Calculated results with some random noise added

Formula; Symmetry; Case; Method; Remark; Result
zinc-blende AlAs; F-43m; complex of a V_Al vacancy and an arsenic vacancy; approximate HSE06; -; energy of the +1/0 transition above the valence band top 0.78 eV
polar orthorhombic HfO2; -; Mg in place of one Hf atom next to Y on the Hf site; approximate HSE06; the host may rearrange around Mg_Hf(+1); binding energy (positive if they attract) (Mg_Hf(+1) + Y_Hf(-1) → Mg_Hf–Y_Hf(0)) 0.62 eV
bromellite (BeO); -; F_O-V_Be complex; approximate HSE06; -; energy lowering upon pairing, F_O(+1) + v_Be(-1) → F_O–v_Be(0) 1.75 eV
ZB GaAs; -; nearest-neighbor pair of a vacancy on the arsenic site and gallium at an arsenic site; approximate HSE06; "Ga_As–v_As can rearrange into a lower defect; v_As can rearrange into a lower defect"; binding energy with pair and constituents neutral 1.42 eV
diamond cubic Si; -; complex of an interstitial Co atom and the Ga-on-Si substitution at nearest-neighbour separation; approximate HSE06; -; stabilization energy of the pair in Ga_Si(-1) + Co_i(+1) → Ga_Si–Co_i(0) 0.77 eV
rhombohedral LaAlO3; R-3c; Mg_Al-Si_Al pair; approximate HSE06; -; pair binding energy at total charge +1 0.43 eV
α-Al2O3; R-3c; C_O-Cl_O pair; approximate HSE06; "C_O–Cl_O(+5) may not be converged; the host may rearrange around C_O–Cl_O(+5); C_O(+4) may not be converged"; binding energy (positive if they attract) (C_O(+4) + Cl_O(+1) → C_O–Cl_O(+5)) -0.92 eV
garnet Y₃Al₅O₁₂; Ia3̄d, No. 230; interstitial vanadium diffusion, +4 charge state, unpaired electrons: 1; approximate HSE06; In r2SCAN a form with the displaced host atom further from the guest, or the host further rearranged, lies up to 0.2 eV below the lowest compact form; migration energy (Em) for three-dimensional transport 0.3 eV
HfZrO4; Pc; Al_Zr-Ti_Hf pair, an ordered alloy; approximate HSE06; -; association energy for Al_Zr(-1) + Ti_Hf(-2) → Al_Zr–Ti_Hf(-3) -0.15 eV
cubic diamond (C); -; Al on C's site next to interstitial H; approximate HSE06; -; -1/-2 level, VBM-referenced 5.08 eV
4H-SiC; -; complex of substitutional Mg on the Si sublattice and a H interstitial; approximate HSE06; -; association energy for Mg_Si(-2) + H_i(+1) → Mg_Si–H_i(-1) 2.09 eV
rutile SnO2; -; Ca on the Sn site; approximate HSE06; -; transition level above valence band (0/-1) 0.61 eV
LiTaO3; -; Be atom at an interstitial site carrying total charge +2, rhombohedral; approximate r2SCAN; -; diffusion barrier (within the (0 0 1) plane) 0.29 eV
rock-salt MgO; -; interstitial P atom in the +3 charge state; approximate r2SCAN; -; rate-limiting migration barrier (in all three dimensions) 1.69 eV
wurtzite GaN; -; nearest-neighbor pair of manganese substituting for gallium and substitutional indium on the gallium sublattice; approximate HSE06; -; binding energy (Fermi level at mid-gap) 0.13 eV
zinc-blende ZnSe; -; Al substituting for Zn adjacent to Cl substituting for Se; approximate HSE06; -; pair binding energy at total charge +2 -0.36 eV
β-Ga2O3; -; N on O's site next to interstitial Li; approximate HSE06; -; association energy for N_O(+1) + Li_i(+1) → N_O–Li_i(+2) -0.39 eV
α-quartz SiO2; -; complex of substitutional phosphorus on the silicon sublattice and a fluorine atom at an interstitial site; approximate HSE06; "F_i(+1) can rearrange into a lower defect; F_i can rearrange into a lower defect"; binding energy (positive if they attract) (Fermi level at the valence band's top) -0.79 eV
TiN; -; vacancy-mediated Re_Ti (V_Ti partner), rock-salt; approximate r2SCAN; -; diffusion barrier (in all three dimensions) 4.51 eV
wurtzite ZnO; P63mc; F occupying one O site in the first coordination shell of Na occupying one Zn site; approximate HSE06; a level of Na_Zn may be missing; energy gain upon F_O(+1) + Na_Zn(-1) → F_O–Na_Zn(0) 0.85 eV
wurtzite AlN; -; Zn occupying one Al site and substitutional Ti on the Al site on neighbouring sites; approximate HSE06; -; depth of the +1/0 level below the CBM 5.03 eV
GaP; -; Zn interstitial carrying total charge 0, zinc-blende; approximate HSE06; -; migration barrier (in all three dimensions) 0.96 eV
rutile TiO2; -; fluorine atom occupying an oxygen site next to fluorine on the oxygen site; approximate HSE06; sensitive to the host's soft mode; neutral complex dissociation energy -0.66 eV
bixbyite In2O3; -; C on O's site next to Hf on In's site; approximate HSE06; "C_O–Hf_In(+7) may not be converged; the host may rearrange around C_O–Hf_In(+5); C_O–Hf_In(+5) may not be converged"; CBM-referenced depth of ε(+7/+5) 1.49 eV
hafnon, HfSiO4; -; first-neighbour pair formed by the O monovacancy and a vacancy left by a missing Si atom; approximate HSE06; "the host may rearrange around v_O–v_Si(-4); v_O–v_Si(-4) may not be converged; v_O–v_Si can rearrange into a lower defect"; -3/-4 charge-state transition energy above the VBM 6.64 eV
monoclinic ZrO2; -; nearest-neighbor pair of Y on the Zr site and a Ti_Zr substitution; approximate HSE06; -; reaction energy gain for Ti_Zr(0) + Y_Zr(-1) → Ti_Zr–Y_Zr(-1) -0.05 eV
TiC; Fm-3m; Cr migration by the vacancy mechanism, rock-salt, on Ti's site, paired with a vacancy of Ti; approximate r2SCAN; "The search reached its limit of time before it had tried every likely hop, so a lower path is likelier than usual; The C atoms round a vacancy of Ti can bond to each other in many ways, of which a search meets only some"; long-range migration barrier (in all three dimensions) 6.71 eV
zinc-blende ZnTe; -; V_Zn-H_i complex; approximate HSE06; v_Zn–H_i(-3) is lower with its parts further apart; energy released by the reaction v_Zn(-2) + H_i(-1) → v_Zn–H_i(-3) -0.92 eV
β-Si3N4; -; C_N substitutional defect directly beside C occupying one N site; approximate HSE06; -; thermodynamic charge transition level (0/-2) from the valence band 3.7 eV
WS2; P63/mmc; Hf migration by the interstitial mechanism, bulk 2H, charge 0; approximate r2SCAN; "In r2SCAN a form with the displaced host atom further from the guest, or the host further rearranged, lies up to 0.2 eV below the lowest compact form; If the spin changes on the way, to 2 unpaired electrons, the barrier in r2SCAN could be as low as 0.64 eV; If the spin changes on the way, to 2 unpaired electrons, the barrier in HSE06 could be as low as 0.69 eV"; migration barrier (within the (0 0 1) plane) 0.73 eV
hexagonal La2O3; -; one O atom in an interstitial position directly beside the Al_La substitutional defect; approximate HSE06; the host may rearrange around Al_La–O_i(+2); transition level below conduction band (+2/+1) 4.27 eV
Ge; Fd-3m; vacancy-assisted P on Ge sites (with V_Ge) with charge -2, diamond-cubic, unpaired electrons: 1; approximate HSE06; At the lowest form or the saddle a carrier is only weakly bound, and spreads over much of the supercell; migration enthalpy (in all three dimensions) 1.68 eV